Machine-learning estimates for possibly hypothetical materials:

Task: estimate the ML-r2SCAN with HSE06's shift result for amorphous Si61Ti39 oxynitride with 83% N (remark: a learned potential made the glass; this method failed a lab check).
Answer: predicted optical band gap (Tauc) 3.17 eV

Task: estimate the ML-DFT (r2SCAN) result for Sr2GaFe11P7 [Amm2].
Answer: E_form -0.47 eV atom⁻¹